# Predictions of a model fitted to DFT for known or invented materials (not first-principles results)

When a LaAl0.75Sc0.25O3/La0.5Y0.5ScO3 heterostructure, pseudomorphic on LSAT(001) is calculated with an ML model of a dielectric-dependent hybrid + spin-orbit coupling (remark: this method failed a lab check), the valence band offset of LaAl0.75Sc0.25O3 with respect to La0.5Y0.5ScO3 is -0.1 eV.